Output of a DFT surrogate for known or invented materials (not first-principles results)

ML-HSE06 predicts that triclinic C$_{12}$H$_{12}$Br$_{2}$CdN$_{2}$O$_{2}$ (P-1, no. 2) has a clamped-ion dielectric permittivity ε(∞) of 3.1. ML-r²SCAN gives orthorhombic Fe$_{2}$LaRaO$_{5}$ (Pbam, no. 55) a clamped-ion dielectric permittivity ε(∞) of 6.1. ML-r²SCAN+U and HSE06 gives triclinic Ni$_{5}$O$_{5}$·H$_{2}$O (P-1, no. 2) a clamped-ion dielectric permittivity ε(∞) of 4.2. ML-HSE06 gives tetragonal InMg$_{2}$AgTe$_{4}$ (I-42m, no. 121) a clamped-ion dielectric permittivity ε(∞) of 6.4. ML-HSE06 predicts that tetragonal V$_{3}$LaO$_{10}$ (P-4m2, no. 115) has a clamped-ion dielectric permittivity ε(∞) of 4.2. ML-r²SCAN predicts that Li6Ta3Cu3Pd6SeS11 (I-4) has a clamped-ion dielectric permittivity ε(∞) of 9. ML-r²SCAN predicts that rhombohedral MgK$_{4}$F$_{6}$ (R-3c, no. 167) has an electronic dielectric permittivity ε$_{el}$ (r2SCAN meta-GGA) of 1.9. ML-r²SCAN predicts that triclinic BiCrAmO$_{6}$ (P-1, no. 2) has an electronic dielectric permittivity ε$_{el}$ (r2SCAN meta-GGA) of 6.5. ML-r²SCAN gives hexagonal PbK$_{2}$O$_{3}$ (P6$_{3}$/mcm, no. 193) a clamped-ion dielectric permittivity ε(∞) of 3.9. ML-r²SCAN predicts that triclinic In$_{5}$Mg$_{4}$KS$_{12}$ (P1, no. 1) has a clamped-ion dielectric permittivity ε(∞) of 4.5. ML-HSE06 predicts that tetragonal NiCaO$_{2}$ (I4$_{1}$/amd, no. 141) has a clamped-ion dielectric permittivity ε(∞) of 4.2. ML-HSE06 predicts that Mg5Ni2Pt2O11 (Pmc21) has a clamped-ion dielectric permittivity ε(∞) of 4.3. ML-r²SCAN gives Li2Ca2MgSn2Te6 (R-3m) an electronic dielectric permittivity ε$_{el}$ (r2SCAN meta-GGA) of 10. ML-HSE06 gives monoclinic CoCdNaCl$_{6}$ (C2/c, no. 15) a clamped-ion dielectric permittivity ε(∞) of 3.4. ML-r²SCAN predicts that triclinic Zn$_{12}$CuTlS$_{14}$ (P1, no. 1) has an electronic dielectric permittivity ε$_{el}$ (r2SCAN meta-GGA) of 6.3. ML-HSE06 gives Ca4Al3InGeBO14 (P1) a clamped-ion dielectric permittivity ε(∞) of 3.6. ML-r²SCAN predicts that tetragonal CdCa$_{2}$SrS$_{4}$ (I-4m2, no. 119) has an electronic dielectric permittivity ε$_{el}$ (r2SCAN meta-GGA) of 5.1. ML-r²SCAN predicts that rhombohedral ZnRb$_{2}$BH$_{6}$ (R-3m, no. 166) has an electronic dielectric permittivity ε$_{el}$ (r2SCAN meta-GGA) of 2.7. ML-HSE06, on the structure from r²SCAN+U predicts that monoclinic Cu$_{2}$CaO$_{3}$ (C2/m, no. 12) has a clamped-ion dielectric permittivity ε(∞) of 4.6. ML-HSE06 predicts that NaRhCr2O8 (I-4m2) has a clamped-ion dielectric permittivity ε(∞) of 5.5. ML-r²SCAN predicts that cubic Fe$_{2}$ZnO$_{4}$ (Fd-3m, no. 227) has a clamped-ion dielectric permittivity ε(∞) of 5.5. ML-r²SCAN predicts that hexagonal Sc$_{2}$Y$_{6}$SbClO$_{10}$ (P-62m, no. 189) has an electronic dielectric permittivity ε$_{el}$ (r2SCAN meta-GGA) of 5.9. ML-r²SCAN and r²SCAN+rVV10 predicts that Ba2Ca3Ga8Po3Se23 (Pna21) has a clamped-ion dielectric permittivity ε(∞) of 7.4. ML-r²SCAN gives C10H6O4 (P21/c) a clamped-ion dielectric permittivity ε(∞) of 3.3.